Li2Ga3W (space group #159); ML-r2SCAN meta-GGA; Debye temperature 373 K
Hf4PtW (space group I422); ML-r2SCAN meta-GGA; Debye temperature 211 K
ZrCoSn (space group #189); ML-r2SCAN meta-GGA; Debye temperature 382 K
VRhPt3 (space group #63); ML-r2SCAN meta-GGA; Debye temperature 347 K
TcSeO6F (space group #14); ML-r²SCAN+rVV10; Debye temperature 267 K
Mg4Zr4Zn6CuAu (space group #25); ML-r2SCAN meta-GGA; Debye temperature 346 K
K4NpTe5 (space group #87); ML-r2SCAN meta-GGA; Debye temperature 144 K
ordered ScGa0.8Al0.2 (space group #123); ML-r2SCAN meta-GGA; Debye temperature 344 K
CaZrN2 (space group P4/mmm); ML-r2SCAN meta-GGA; Debye temperature 721 K
CoAl3Se8 (space group #187); ML-r²SCAN+rVV10; Debye temperature 213 K
HoVSi (space group #62); ML-r2SCAN meta-GGA; Debye temperature 377 K
Sc2ZrAu3Ge3 (space group I41md); ML-r2SCAN meta-GGA; Debye temperature 273 K
Sr2SnSiP4 (space group #82); ML-r2SCAN meta-GGA; Debye temperature 274 K
Al32O47 (space group #3); ML-r2SCAN meta-GGA; Debye temperature 943 K
Rh3TiBi4 (space group P2/m); ML-r2SCAN meta-GGA; Debye temperature 202 K
LaGaTeO6 (space group P-31c); ML-r2SCAN meta-GGA; Debye temperature 444 K
SrCu5As2 (space group #71); ML-r2SCAN meta-GGA; Debye temperature 301 K
Zr3YAl4 (space group #123); ML-r2SCAN meta-GGA; Debye temperature 362 K
BaCr2AuC (space group #123); ML-r2SCAN meta-GGA; Debye temperature 313 K
Sc2MnGa8 (space group P4/mmm); ML-r2SCAN meta-GGA; Debye temperature 353 K
Ba3Ni4As4 (space group #71); ML-r2SCAN meta-GGA; Debye temperature 269 K
Ba4SrTa14IrO27 (space group Cmmm); ML-r2SCAN meta-GGA; Debye temperature 462 K
V4SnC2S (space group P-6m2); ML-r2SCAN meta-GGA; Debye temperature 553 K
Ga2SnTe (space group #122); ML-r2SCAN meta-GGA; Debye temperature 237 K
TiNbAuAl (space group #99); ML-r2SCAN meta-GGA; Debye temperature 299 K
Zr2GaMg (space group Pmc21); ML-r2SCAN meta-GGA; Debye temperature 348 K
BaNi11Ag (space group #12); ML-r2SCAN meta-GGA; Debye temperature 351 K
Hf3NiSi2 (space group #42); ML-r2SCAN meta-GGA; Debye temperature 379 K
La2Sb4Ge3Ti (space group #115); ML-r2SCAN meta-GGA; Debye temperature 249 K
La2Ru3Zn4Ga (space group #115); ML-r2SCAN meta-GGA; Debye temperature 212 K
CaCe2Se2F4 (space group #139); ML-r2SCAN meta-GGA; Debye temperature 353 K
SrSi4Se8 (space group #166); ML-r²SCAN+rVV10; Debye temperature 232 K